A fitted model's guesses

At the ML-r2SCAN with HSE06 band edges level, N incorporated on the Sb sublattice (N_Sb) in Li2CaCdSb2 (Pmc21, no. 26) (in the growth limit that most favours this defect) (remark: further charges may be stable) shows a defect formation energy E^f for a mid-gap Fermi level of 2.05 eV. At the ML-r2SCAN+rVV10 level, BaHgSe2 (C2/c) shows a bulk modulus K of 29.3 GPa. According to ML-r2SCAN, Ca12Au3Zn (P4/mmm, no. 123) has a ħω_p of 3.01 eV. According to ML-r2SCAN with HSE06 band edges, Sc incorporated on the K sublattice (Sc_K) in potassium uranate (I4/mmm, no. 139) (in the growth limit that most favours this defect) (remark: further charges may be stable) has a defect formation energy E^f for a mid-gap Fermi level of 1.11 eV. According to ML-r2SCAN+rVV10, a-GeAsSbTe (atomic ratio Ge:As:Sb:Te = 28:30:7:35) (remark: a learned potential made the glass) has a formation energy of 0.08 eV/atom. According to ML-r2SCAN+rVV10, hexagonal Mg(0001)/trigonal ZrS2(0001) (remark: this method failed a lab check) has a W_sep of 0.87 J m⁻². At the ML-r2SCAN level, amorphous Si80Sc17Ti3 oxide (remark: a learned potential made the glass) shows an estimated energy gap including band tails of 3.99 eV. At the ML-r2SCAN and r2SCAN+rVV10 level, Cs2Ba3VBS8 (P2, no. 3) shows a total (electronic + ionic) dielectric constant of 9.8. According to ML-r2SCAN+rVV10, Fdd2 Sr3As4(110) on P4/nmm ZrSiS(001) (remark: this method failed a lab check) has a W_sep of 0.58 J m⁻². According to ML-r2SCAN+rVV10 with HSE06 band edges, Ru(0001) on TiO2(101) (anatase structure) has an electron barrier height of 0.27 eV. According to ML-r2SCAN+rVV10, arsenic (C2/m, no. 12) has an average electron effective mass of 0.28 m₀. According to ML-r2SCAN with HSE06 band edges, Hf incorporated on the Nb sublattice (Hf_Nb) in barium metaniobate (Pbam, no. 55) (remark: further charges may be stable) has an ε(0/+) − Ev of 0.67 eV. According to ML-r2SCAN on a learned potential's paths, Mg migration by the vacancy mechanism in Mg6GeO8 (Fm-3m) (charge: 2, path: the easiest) has a migration barrier Em of 0.88 eV. At the ML-r2SCAN on a learned potential's paths level, Sn migration by the vacancy mechanism in MgZnSnO4 (P-1) (charge: 2, path: the easiest) shows a migration barrier Em of 1.67 eV. According to ML-r2SCAN+rVV10, Mg-terminated cubic perovskite-structured KMgF3(001) with a Ce(001) overlayer (remark: this method failed a lab check) has a W_sep of 0.66 J m⁻². According to ML-r2SCAN on a learned potential's paths, Mg migration by the vacancy mechanism in MgWO4 (P-1) (charge: 3, path: the easiest) has a migration barrier Em of 1.49 eV. At the ML-r2SCAN+rVV10 level, Ca4Pd3Si (Pmm2) shows a shear modulus of elasticity of 20.6 GPa. At the ML-r2SCAN level, Sr2AlRuO6(0 1 0) (C2/m, no. 12) shows a surface energy per unit area of 1.47 J m⁻². At the ML-DD-r2SCANH with spin-orbit coupling level, Li2AgI3 (Cc, no. 9) shows an estimated E_gap of 5.19 eV. According to ML-r2SCAN, YMgFe2(10-10) (P63/mmc, no. 194) has a surface energy per unit area of 1.23 J m⁻². At the ML-r2SCAN+rVV10 with HSE06 band edges level, Sm on Ag's site in K2AgSb (Cmcm) (remark: further charges may be stable; 4f levels left out) shows an ε(0/+) − Ev of 1.04 eV. At the ML model of the study of adsorption in HSE06 (starting from r2SCAN's structures) level, the (100) surface of Pt2MgZn (P21) shows an OH adsorption energy (HSE06) of -0.33 eV. According to ML-r2SCAN, AgHgAs2O7 (C2, no. 5) has an average electron effective mass of 5.1 m₀. At the ML-r2SCAN with HSE06 band edges level, the ZnO(0001)/TaV2 interface (remark: this method failed a lab check) shows an electron barrier height of -0.64 eV. At the ML-r2SCAN+rVV10 level, Sr3ScBi3 (P213, no. 198) shows a hole effective mass of 0.49 m₀. At the ML-r2SCAN+rVV10 level, Pm-3m Ni3Si(100) on Pca21 ZrO2(110) (remark: this method failed a lab check) shows a W_sep of 2.19 J m⁻². At the ML-r2SCAN+rVV10 with HSE06 band edges level, Nb(110) on LiGaO2(100) (β-NaFeO2 structure) shows an electron barrier height of 0.94 eV. According to ML-r2SCAN, Ba2Ta5Cr10O32 (P-1) has a shear modulus of elasticity of 82 GPa. At the ML-r2SCAN+rVV10 level, CsYb3BiIBr5 (Pm-3m, no. 221) shows an estimated E_gap of 0.22 eV. At the ML-r2SCANh level, Sn4MoTi3O12 (P-1, no. 2) (remark: without LO-TO splitting) shows a highest phonon wavenumber at q = 0 (without LO–TO splitting) of 779 cm^-1. At the ML-HSE06 + spin-orbit coupling level, the interface of AlxGa1−xN (x = 0.1875) with InN, pseudomorphic on Al0.0625Ga0.9375N(0001) (remark: this method failed a lab check) shows a CBO (second layer relative to the first layer) of -1.56 eV. According to ML-r2SCAN, amorphous Zn37B35Si18Zr10 oxide (remark: a learned potential made the glass) has a static relative permittivity εr of 8.5.